Estimates for ideal, clean interfaces

TiAl₃(001) [I4/mmm]/ErAs(100) [Fm3̄m] stack | ML-estimated r2SCAN+rVV10 | work of separation (WoS) 1.9 J/m²
FeNi₃(110) [Pm3̄m]/Te(101̄0) [P3₁21] stack | ML-estimated r2SCAN+rVV10 (remark: this method failed a lab check: work of separation) | work of separation (WoS) 2.6 J/m²
Pt(100) [Fm3̄m]/HfSi(210) [Pnma] stack | ML-estimated r2SCAN+rVV10 | work of separation (WoS) 4.9 J/m²
P63/mcm Zr5Ge3(10-10) on Pm-3m CsCl(110) | ML-estimated r2SCAN+rVV10 (remark: this method failed a lab check: work of separation) | work of separation (WoS) 0.8 J/m²
P63/mmc Be(0001) on R-3m RbDyS2(11-20) | ML-estimated r2SCAN+rVV10 (remark: this method failed a lab check: work of separation) | work of separation (WoS) 1.1 J/m²
MgSiAs₂(001) [I4̄2d]/K₂Te(110) [Fm3̄m] stack | ML-estimated r2SCAN+rVV10 | work of separation (WoS) 0.6 J/m²
Pm-3m PaIr3(111) on P-3m1 PtSe2(0001) | ML-estimated r2SCAN+rVV10 | work of separation (WoS) 1.8 J/m²
I41/amd Sn(110) on I4/mmm Tb2O2Te(101) | ML-estimated r2SCAN+rVV10 (remark: this method failed a lab check: work of separation) | work of separation (WoS) 0.8 J/m²
interface between Rh(001) and BaO(110) (rock salt structure) | ML-estimated r2SCAN+rVV10 (remark: this method failed a lab check: a work of adhesion's change between two substrates) | interfacial cleavage energy 1.6 J/m²
YB₂(101̄0) [P6/mmm]/Ni₂Si(001) [Pnma] stack | ML-estimated r2SCAN+rVV10 | work of separation (WoS) 4.8 J/m²
Pm-3m SrZrO3(100) on Fd-3m Ge(111) | ML-estimated r2SCAN+rVV10 | work of separation (WoS) 1 J/m²
CuAl(001) [C2/m]/GeTe(110) [Fm3̄m] stack | ML-estimated r2SCAN+rVV10 (remark: this method failed a lab check: work of separation) | work of separation (WoS) 1.4 J/m²
Fm-3m Rb2O(111) on P-3m1 CaCd2Sb2(01-11) | ML-estimated r2SCAN+rVV10 | work of separation (WoS) 0.3 J/m²
Pm-3m TiRe(100) on Fm-3m Rh(111) | ML-estimated r2SCAN+rVV10 | work of separation (WoS) 5.5 J/m²
Cr₅B₃(001) [I4/mcm]/Cu₂CdSnS₄(001) [I4̄2m] stack | ML-estimated r2SCAN+rVV10 (remark: this method failed a lab check: work of separation) | work of separation (WoS) 3.4 J/m²
ZnS(100) [F4̄3m]/ZnTe(100) [F4̄3m] stack | ML-estimated r2SCAN+rVV10 | work of separation (WoS) 0.8 J/m²
Y₃TaO₇(110) [C222₁]/LuNbO₄(221̄) [C2/c] stack | ML-estimated r2SCAN+rVV10 | work of separation (WoS) 2.9 J/m²
interface between W(110) and Y-terminated YB₂(112̄1) (aluminium diboride structure) | ML-estimated r2SCAN+rVV10 (remark: this method has passed no lab check, and failed one on pairs that react) | interfacial cleavage energy 2.4 J/m²
TiAl₃(101) [I4/mmm]/V₅Si₃(100) [I4/mcm] stack | ML-estimated r2SCAN+rVV10 | work of separation (WoS) 3.6 J/m²
Mo₂GaC(101̄0) [P6₃/mmc]/GaSb(110) [F4̄3m] stack | ML-estimated r2SCAN+rVV10 (remark: this method failed a lab check: work of separation) | work of separation (WoS) 1 J/m²
Hf₂Ge(112) [I4/mcm]/Sc₂C(011̄1) [P3̄m1] stack | ML-estimated r2SCAN+rVV10 | work of separation (WoS) 2.4 J/m²
TaAs₂(201̄) [C2/m]/Ag(111) [Fm3̄m] stack | ML-estimated r2SCAN+rVV10 | work of separation (WoS) 1.8 J/m²
BeO(101̄0) [P6₃mc]/ZnSnP₂(101) [I4̄2d] stack | ML-estimated r2SCAN+rVV10 | work of separation (WoS) 0.4 J/m²
P21/c MoO2(010) on P3121 GaPO4(0001) | ML-estimated r2SCAN+rVV10 (remark: this method failed a lab check: work of separation) | work of separation (WoS) 1.5 J/m²